Surrogate-model predictions

| compound | method | remark | work of separation [J m⁻²] |
|---|---|---|---|
| Fm-3m Cs2SnCl6(100) on Fm-3m BaTe(100) | surrogate r2SCAN+rVV10 | - | 0.2 |
| Ta(100)/ZrGe2(021) stack | surrogate r2SCAN+rVV10 | - | 3.8 |
| P63/mmc Cr2AlC(0001) on Fd-3m ZnRh2O4(100) | surrogate r2SCAN+rVV10 | this method failed a lab check: work of separation | 4.6 |
| cubic ZnS(110)/PtO2(100) stack | surrogate r2SCAN+rVV10 | - | 1.2 |
| Pb(001) deposited on wurtzite-structured BeO(11−20) | surrogate r2SCAN+rVV10 | this method failed a lab check: a work of adhesion's change between two substrates | 0.4 |
| LaMg3(100)/GeSe(001) stack | surrogate r2SCAN+rVV10 | this method failed a lab check: work of separation | 1.7 |
| Fm-3m Cu(111) on P6/mmm LaCu2(0001) | surrogate r2SCAN+rVV10 | - | 3.1 |
| CoSi2(111)/Cs2GeF6(111) stack | surrogate r2SCAN+rVV10 | this method failed a lab check: work of separation | 0.4 |
| PrMg(100)/ThTe(111) stack | surrogate r2SCAN+rVV10 | - | 1.7 |
| Cu(110)/TbAsO4(100) stack | surrogate r2SCAN+rVV10 | this method failed a lab check: work of separation | 1 |
| P4/nmm CuMnAs(100) on C2/m TaTe2(20-1) | surrogate r2SCAN+rVV10 | - | 1 |
| LaZn5(0001)/ZrIr3(111) stack | surrogate r2SCAN+rVV10 | - | 4 |
| As2O5(100)/RbN3(001) stack | surrogate r2SCAN+rVV10 | - | 1 |
| Sc2O3(100)/PbSe(100) stack | surrogate r2SCAN+rVV10 | - | 1.1 |
| Fe(110) deposited on Mg-terminated aluminium diboride-structured MgB2(0001) | surrogate r2SCAN+rVV10 | this method has passed no lab check, and failed one on pairs that react | 3.1 |
| Pm-3m Ti3AlC(110) on F-43m CdSe(100) | surrogate r2SCAN+rVV10 | this method failed a lab check: work of separation | 2.8 |